Estimates for ideal, clean interfaces

Q: What does ML-predicted r2SCAN+rVV10 give for I4/mmm Ba2ZrO4(110) on P63/mmc InGaO3(0001)?
A: The work of interfacial separation is 2.07 J m-2.

Q: What does ML-predicted r2SCAN+rVV10 give for cubic Ba₃SnO(100) deposited on monoclinic CuAl(101̄)?
A: The work of interfacial separation is 1.73 J m-2.

Task: estimate the ML-predicted r2SCAN+rVV10 result for cubic BeS(110) deposited on monoclinic ScTaO₄(010).
Answer: work of interfacial separation 0.56 J m-2

Q: What does ML-predicted r2SCAN+rVV10 give for fcc Cu(111) deposited on trigonal Cs₂PtC₂(101̄0) (remark: this method failed a lab check: work of separation)?
A: The work of interfacial separation is 0.59 J m-2.

Q: What does ML-predicted r2SCAN+rVV10 give for hexagonal WC(112̄0) deposited on rock-salt InTe(100)?
A: The work of interfacial separation is 1.78 J m-2.

Task: estimate the ML-predicted r2SCAN+rVV10 result for hexagonal MgB₂(101̄1) deposited on rock-salt InTe(100).
Answer: work of interfacial separation 1.24 J m-2

Q: What does ML-predicted r2SCAN+rVV10 give for TiO₂(110) [P4₂/mnm] deposited on rhombohedral KDyS₂(0001)?
A: The work of interfacial separation is 0.34 J m-2.

Task: estimate the ML-predicted r2SCAN+rVV10 result for tetragonal Nb₃B₂(100) deposited on rhombohedral Bi₂Te₃(0001) (remark: this method failed a lab check: work of separation).
Answer: work of interfacial separation 1.92 J m-2

Q: What does ML-predicted r2SCAN+rVV10 give for cubic Ba₂MgWO₆(110) deposited on orthorhombic BaZnF₄(010)?
A: The work of interfacial separation is 0.89 J m-2.

Task: estimate the ML-predicted r2SCAN+rVV10 result for cubic CoAl(110) deposited on cubic BaSnO₃(110) (remark: this method failed a lab check: work of separation).
Answer: work of interfacial separation 2.15 J m-2

Q: What does ML-predicted r2SCAN+rVV10 give for tetragonal W₂B(001) deposited on defect chalcopyrite ZnIn₂Te₄(100) (remark: this method failed a lab check: work of separation)?
A: The work of interfacial separation is 2.14 J m-2.

Q: What does ML-predicted r2SCAN+rVV10 give for P63/mmc NiAs(10-10) on Fd-3m Ca2Nb2O7(110) (remark: this method failed a lab check: work of separation)?
A: The work of interfacial separation is 0.46 J m-2.